# Predictions of a model fitted to DFT for real and hypothetical materials

crystal & functional & remark & result \\
\hline
AlAs$_{0.0625}$Sb$_{0.9375}$/In$_{0.5}$Al$_{0.5}$As$_{0.4375}$Sb$_{0.5625}$ heterostructure, strained to InAs (001) & ML-HSE06+SOC & this method failed a lab check & conduction-band edge of In$_{0.5}$Al$_{0.5}$As$_{0.4375}$Sb$_{0.5625}$ above that of AlAs$_{0.0625}$Sb$_{0.9375}$ -0.44 eV \\
Si$_{0.28125}$Ge$_{0.65625}$Sn$_{0.0625}$/In$_{0.4375}$Al$_{0.5625}$As$_{0.375}$P$_{0.625}$ heterostructure, strained to Ge$_{0.9}$Sn$_{0.1}$ (001) & ML-HSE06+SOC & this method failed a lab check & conduction-band edge of In$_{0.4375}$Al$_{0.5625}$As$_{0.375}$P$_{0.625}$ above that of Si$_{0.28125}$Ge$_{0.65625}$Sn$_{0.0625}$ 0.24 eV \\
Al$_{0.125}$Ga$_{0.875}$As/In$_{0.1875}$Al$_{0.8125}$As heterostructure, strained to InAs (001) & ML-HSE06+SOC & this method failed a lab check & conduction-band edge of In$_{0.1875}$Al$_{0.8125}$As above that of Al$_{0.125}$Ga$_{0.875}$As 0.60 eV \\
InP/GaAs0.5Sb0.5 on GaAs0.5625Sb0.4375(001) & ML-HSE06+SOC & this method failed a lab check & conduction-band edge of GaAs$_{0.5}$Sb$_{0.5}$ above that of InP 0.18 eV \\
In$_{0.875}$Ga$_{0.125}$As/Al$_{0.75}$Ga$_{0.25}$As$_{0.625}$Sb$_{0.375}$ heterostructure, strained to AlAs$_{0.875}$Sb$_{0.125}$ (110) & ML-HSE06+SOC & this method failed a lab check & conduction-band edge of Al$_{0.75}$Ga$_{0.25}$As$_{0.625}$Sb$_{0.375}$ above that of In$_{0.875}$Ga$_{0.125}$As 0.76 eV \\
Al0.75Ga0.25As/Si0.0625Ge0.9375 on In0.625Ga0.375P(110) & ML-HSE06+SOC & this method failed a lab check & conduction-band edge of Si$_{0.0625}$Ge$_{0.9375}$ above that of Al$_{0.75}$Ga$_{0.25}$As -0.40 eV \\
Al0.0625Ga0.9375As/GaAs0.75P0.25 on AlAs0.5625P0.4375(001) & ML-HSE06+SOC & this method failed a lab check & conduction-band edge of GaAs$_{0.75}$P$_{0.25}$ above that of Al$_{0.0625}$Ga$_{0.9375}$As 0.11 eV \\
Si$_{0.8125}$Ge$_{0.125}$Sn$_{0.0625}$/Si$_{0.40625}$Ge$_{0.59375}$ heterostructure, strained to Ge (001) & ML-HSE06+SOC & this method failed a lab check & conduction-band edge of Si$_{0.40625}$Ge$_{0.59375}$ above that of Si$_{0.8125}$Ge$_{0.125}$Sn$_{0.0625}$ 0.29 eV \\